## ScSn2 in I41/amd
ML-r²SCAN results
electron-phonon resistivity at 300 K: 29 uOhm cm

## Zr2TiO6 in Pbcn
ML-HSE06 results
predicted VBM–CBM gap: 5.1 eV

## TiOs on a GaP(001) substrate
ML-r²SCAN results
interface energy: 1.1 J/m^2

## ZrGa2 on an O-terminated diamond(110) substrate
ML-r²SCAN results
interface energy: -2.2 J/m^2

## Tl(0001) on SrF2(111) (fluorite structure)
ML-r²SCAN+rVV10 with HSE06 band edges results
Schottky barrier Φn: 3.0 eV

## GeS2 in I41/acd, As incorporated on the Ge sublattice
ML-HSE06 results
remark: further charges may be stable
(+1/0) charge transition level above the VBM: 1.8 eV

## Fe3Zn/a-SiO2 stack
ML-r²SCAN results
remark: a learned potential made the glass; this method failed a lab check
effective work function (EWF): 4.0 eV

## MoSeS in P-3m1, Zr on Mo's site
an ML model of the study of a defect (r²SCAN+rVV10, against HSE06's band edges) results
remark: further charges may be stable
defect formation energy E_f (EF at midgap, most favorable chemical potentials): 1.6 eV

## Ga4TiSe3 in P3m1
ML-vdW-DF-cx results
predicted VBM–CBM gap: 0.0 eV

## Mn2VAl in Fm-3m
ML-r²SCAN results
intraband plasma frequency: 4.3 eV

## CsBa3Sr6La2O2 in Cm
ML-r²SCAN results
formation energy from the elements: -0.8 eV per atom

## LaOs2C2(0 1 0) slab in Amm2
ML-RPBE results
DFT-RPBE adsorption energy E_ads of N: -1.0 eV

## Y2Mg3N4 in Pa-3
ML-r²SCAN results
isotopically pure average lattice thermal conductivity at 300 K (r2SCAN, BTE): 7 W/m-K

## Fm-3m Fe3Si(100) on Pnma PbCl2(100), fit 3
ML-r²SCAN+rVV10 with HSE06 band edges results
remark: this method failed a lab check
Schottky barrier Φn: 1.4 eV

## BaSnTe3/KNbO3 heterojunction, coherently strained to (001)-oriented NdScO3
an ML model of a dielectric-dependent hybrid + spin-orbit coupling results
remark: this method failed a lab check
valence band offset ΔEv (positive if lower in the second layer): 0.3 eV

## ScV24Te8S16 in I212121
ML-HSE06 results
predicted VBM–CBM gap: 0.5 eV